Surrogate-model predictions

compound	functional	work of separation [J/m²]
P6/mmm LaZn5(0001) on Pm-3m YbIn(111)	estimated r2SCAN+rVV10	2.6